Approximate values from a learned model for materials that may not exist

Calculations on dilute-limit Bi incorporation in cubic Cu (copper) (space group Fm-3m) with ML-DFT-r2SCAN yield a solution energy relative to the elemental solute of 1.93 eV. With ML-r2SCAN+rVV10, we obtain for CuS$_2$ (100) grown on CaPtF$_6$ (01-12) (remark: this method failed a lab check) an ideal work of separation of 0.29 J/m². Calculations on tetragonal Ga$_4$Ti$_2$Sc (118) (space group I4/mmm) with ML-DFT-r2SCAN yield a vacuum work function of 4.06 eV. With ML-DFT-r2SCAN, we obtain for monoclinic Ba$_8$RhGe$_2$Ag (space group P2/m) a Drude plasma frequency of 1.33 eV. With ML-DFT-r2SCAN, we obtain for largely disordered Rh3Y on amorphous ZrO2 (remark: a learned potential made the glass) an unrelaxed interfacial separation energy per unit area of 3.74 J/m². With ML-r2SCAN with HSE06 band edges, we obtain for the point defect $\mathrm{Cl_{O}}$ in monoclinic Bi$_2$Mo$_3$O$_{12}$ (dibismuth trimolybdenum dodecaoxide) (space group P2$_1$/c) (remark: further charges may be stable) a (+1/0) CTL above the VBM of 2.79 eV. Calculations on melt-quenched amorphous Ta$_{0.7}$Mg$_{0.24}$Si$_{0.06}$O$_{1.956}$N$_{0.103}$ with ML-r2SCAN+rVV10 (remark: a learned potential made the glass) yield a Young's modulus (Y) of 102 GPa. Calculations on triclinic C$_{17}$H$_{17}$N$_3$O$_3$ (space group P-1) with ML-DFT-r2SCAN yield a m$_h$* of 10.1 mₑ. Calculations on Cu$_3$Au (100) grown on LiNbO$_2$ (0001) with ML-r2SCAN+rVV10 (remark: this method failed a lab check) yield an ideal work of separation of 0.95 J/m². With ML-DFT-r2SCAN, we obtain for the Pr–Ho exchange defect in orthorhombic HoPr$_7$O$_{12}$ (space group I2$_1$2$_1$2$_1$) (charge: 0) a site-exchange energy for two neighboring atoms of -0.07 eV. With ML-DFT-r2SCAN, we obtain for dilute-limit Nb incorporation in body-centered cubic tantalum metal a solution energy relative to the elemental solute of 0.06 eV. Calculations on rhombohedral Ti$_3$SiTe$_6$ (11-23) (space group R3) with ML-r2SCAN+D4 yield a surface energy γ of 0.28 J/m².